Estimates, from a fitted model

# ML-estimated volume per atom [Å³/atom]; ML-estimated formation enthalpy [eV per atom]
NaUHSO$_{7}$: 13.55 -2.2
Gd$_{3}$U$_{2}$Mn$_{3}$O$_{11}$: 13.58 -3.2
C$_{4.4}$Th$_{17.6}$H$_{17}$N: 16.84 -0.68
Np$_{3}$CsTeCl$_{3}$O$_{3}$: 23.8 -2.7
Cs$_{4}$U$_{3}$Se$_{14}$: 33.2 -1.2
ThRhSe$_{3}$: 22.0 -1.3
KU$_{2}$S$_{6}$: 23.7 -1.5
U$_{3}$TaGaO$_{13}$: 14.65 -3.0